Provenance: each value below was estimated by a machine-learned model emulating the named method, and none was calculated or measured. Some random noise has been added.

This section concerns the complex formed when a single Al interstitial joins a vacancy decorated with three Bi on adjacent substitutional sites in diamond cubic silicon (Fd-3m), whose trapping energy (energy released when the neutral cluster binds one more neutral interstitial) in ML-HSE06 is 2.62 eV.
Result for a sodium interstitial neighboring scandium on a lattice site ($\mathrm{Na_{i}}$–$\mathrm{Sc_{Si}}$) in diamond cubic silicon, ML-HSE06 level, pairing energy for neutral pair from neutral constituents (energy cost of separating the pair): 1.7 eV.
For a cluster of four Mg substituted next to a vacancy in Ge after capturing one Mo atom in an interstitial position, the ML-HSE06 sequential binding energy (energy with which the preformed neutral cluster holds one further neutral interstitial) is about 2.2 eV.
For the defect in diamond cubic Si (Fd-3m) made by adding interstitial Pd to a vacancy with two Bi on neighbouring lattice sites, we find the ML-HSE06 interstitial detachment energy (cost of moving the added interstitial far from the cluster, all species neutral) to be 2.71 eV.
